Formula & Symmetry & Theory & Remark & top zone-centre optical mode [1/cm] \\
\hline
CaAg2SbF8 & I-42m & ML-r2SCAN & without LO-TO splitting & 463 \\
orthorhombic CuBe₃BS₅ & C222₁ & ML-r2SCAN & without LO-TO splitting & 715 \\
Sc4Ga3Te & Cmmm & ML-r²SCAN+rVV10 & without LO-TO splitting & 266 \\
orthorhombic MgMnAs₃ & Pnn2 & ML-r2SCAN & without LO-TO splitting & 287 \\
tetragonal ZrScSn₂Rh₂ & P4/mmm & ML-r2SCAN & without LO-TO splitting & 245 \\
Sb2Si2O7 & P-1 & ML-r2SCAN & without LO-TO splitting & 1118 \\
monoclinic Ge₃SnP₇ & P2₁/m & ML-r2SCAN & without LO-TO splitting & 436 \\
orthorhombic NaY₂AgSe₄ & Pmmn & ML-r²SCAN+rVV10 & without LO-TO splitting & 222 \\
orthorhombic Mg₂TiSi₂Te₂S₆ & Pmma & ML-r²SCAN+rVV10 & without LO-TO splitting & 587 \\
triclinic ZrSi₇O₁₆ & P1 & ML-r2SCAN & without LO-TO splitting & 1218 \\
cubic ZnRu₄O₁₂ & Im-3 & ML-r2SCAN & without LO-TO splitting & 743 \\
triclinic BaMo₂S₃ & P-1 & ML-r2SCAN & without LO-TO splitting & 411 \\
RaLa2CuO5 & P4/mbm & ML-r2SCAN & without LO-TO splitting & 614 \\
cubic Rh₁₃Zn₃ & Fd-3m & ML-r2SCAN & without LO-TO splitting & 253 \\
monoclinic Sr₇MnFe₆F₃₄ & C2/m & ML-r²SCAN+U & without LO-TO splitting & 576 \\
tetragonal Ba₂Nd₄Zn₂Sb₂O₁₃ & P4/mbm & ML-r2SCAN & without LO-TO splitting & 715 \\